Machine-learning estimates, not calculations

Crystal & Functional & Remark & W_sep [J/m^2] \\
\hline
cubic Cu₃Au (100)/triclinic HfZrO₄ (001) [baddeleyite (001)] interface & estimated r2SCAN+rVV10 & this method failed a lab check: work of separation & 1.5 \\
Pm-3m ScPt3(110) on I-42d CuInS2(110) & estimated r2SCAN+rVV10 & this method failed a lab check: work of separation & 2.3 \\
Cu₃Au (111) deposited on Ti-terminated Ti₂AlN (0001) (211 MAX type) & estimated r2SCAN+rVV10 & this method has passed no lab check, and failed one on pairs that react & 4.3 \\
I4/mcm Co2B(110) on Pnma PtSi(101) & estimated r2SCAN+rVV10 & - & 4 \\
F-43m GaAs(110) on Fddd InOF(100) & estimated r2SCAN+rVV10 & - & 1.1 \\
Os(0001) on TiB(210) (FeB structure) & estimated r2SCAN+rVV10 & this method has passed no lab check, and failed one on pairs that react & 5.8 \\
tetragonal MoB (001)/orthorhombic YF₃ (010) interface & estimated r2SCAN+rVV10 & this method failed a lab check: work of separation & 0.4 \\
tetragonal TmOI (001)/cubic Ag₂O (100) interface & estimated r2SCAN+rVV10 & - & 0.5 \\
tetragonal NbGa₃ (001)/orthorhombic GeSe (001) interface & estimated r2SCAN+rVV10 & this method failed a lab check: work of separation & 1 \\
cubic TbAs (100)/hexagonal NbN (10-10) interface & estimated r2SCAN+rVV10 & - & 1.4 \\
tetragonal MnGa (001)/tetragonal TiAlN₂ (001) [rock salt (100)] interface & estimated r2SCAN+rVV10 & - & 2.5 \\
orthorhombic VB (001)/trigonal AgScSe₂ (10-12) interface & estimated r2SCAN+rVV10 & this method failed a lab check: work of separation & 2.1 \\
I4/mmm Gd2BiO2(001) on Pm-3m BaMoO3(110) & estimated r2SCAN+rVV10 & - & 2.2 \\
P4/mmm CoPt(101) on Cmcm CaAg(010) & estimated r2SCAN+rVV10 & - & 2.7 \\
hexagonal Mg (10-11)/orthorhombic TlAgTe (101) interface & estimated r2SCAN+rVV10 & this method failed a lab check: work of separation & 0.9 \\
P21/c Co2Al9(101) on P63mc GaN(10-10) & estimated r2SCAN+rVV10 & this method failed a lab check: work of separation & 2.4 \\
hexagonal CrSb (0001)/cubic Nb₃Ge (111) interface & estimated r2SCAN+rVV10 & - & 3.1 \\
cubic PrH₂ (111)/tetragonal TaP (001) interface & estimated r2SCAN+rVV10 & - & 2.9 \\
monoclinic Ni₃Sn₄ (20-1)/cubic Li₂S (111) interface & estimated r2SCAN+rVV10 & this method failed a lab check: work of separation & 0.6 \\
cubic ErAs (100)/orthorhombic Sr₂SnS₄ (010) interface & estimated r2SCAN+rVV10 & this method failed a lab check: work of separation & 0.6 \\
Cmce Ga(111) on P3121 Te(10-10) & estimated r2SCAN+rVV10 & this method failed a lab check: work of separation & 0.8 \\
rhombohedral Ni₃Se₂ (10-11)/cubic YRh₂ (100) interface & estimated r2SCAN+rVV10 & - & 2.1 \\
cubic ScAl₃ (110)/cubic Tl₂PtCl₆ (110) interface & estimated r2SCAN+rVV10 & this method failed a lab check: work of separation & 1.8 \\
Pb (001) deposited on InTaO₄ (−111) (wolframite type) & estimated r2SCAN+rVV10 & this method failed a lab check: a work of adhesion's change between two substrates & 0.5 \\
cubic Fe (100)/tetragonal In (101) interface & estimated r2SCAN+rVV10 & - & 2.7 \\
tetragonal Mo₂N (101)/tetragonal CdZnTe₂ (112) [zincblende (110)] interface & estimated r2SCAN+rVV10 & this method failed a lab check: work of separation & 2.3 \\
Pnnm InS(010) on P63mc CdBr2(0001) & estimated r2SCAN+rVV10 & - & 0.2 \\
P63/mmc ZrNi3(10-10) on Cmcm YGe(001) & estimated r2SCAN+rVV10 & - & 3.1 \\
hexagonal Ru (0001)/orthorhombic YFeO₃ (110) interface & estimated r2SCAN+rVV10 & this method failed a lab check: work of separation & 1.7 \\
tetragonal Cr₅B₃ (101)/orthorhombic ScGe₂ (010) interface & estimated r2SCAN+rVV10 & - & 4.4 \\
cubic Cs (100)/cubic TbHg (111) interface & estimated r2SCAN+rVV10 & - & 0.7 \\
rhombohedral Bi (0001)/hexagonal RhTe (10-10) interface & estimated r2SCAN+rVV10 & - & 0.5 \\